monoclinic CaAl₂SiO₆ [P2/c] by ML-HSE -> optical dielectric constant 2.75
cubic Ta₄Pd₂N (110) surface [Fd-3m] by ML-r²SCAN -> r2SCAN-calculated adsorption energy E_ads for CO -2.96 eV
orthorhombic NbVMo₂B₄ [Amm2] by ML-r²SCAN -> formation enthalpy -0.71 eV atom⁻¹
tetragonal CaZnSn₂As₄ [P-4] by ML-r²SCAN+rVV10 -> lattice contribution to the thermal conductivity at 300 K (directional average, single isotope per element, r2SCAN + BTE) 1.57 W/m-K
(W,Ba)Ox-inserted amorphous SiO₂/HfO₂ (inserted cations: 75% W, 25% Ba) by ML-r²SCAN (remark: a learned potential made the glass; this method failed a lab check; the HfO2 is largely crystalline) -> threshold voltage shift -0.631 V
cubic Ga₇AlP₈ [F-43m], Seᵢ, Δμ at the growth limit of lowest defect ΔHf by ML-r²SCAN+rVV10 with HSE06 band edges (remark: further charges may be stable) -> E_form (EF at midgap) 3.58 eV
non-crystalline Ag–Sb–Se (28 at.% Ag, 32 at.% Sb and 40 at.% Se) by ML-r²SCAN+rVV10 (remark: a learned potential made the glass) -> gravimetric density 6.49 g/cm^3
amorphous As36Se64 by an ML model of a learned potential -> specific mass 4.23 g/cm^3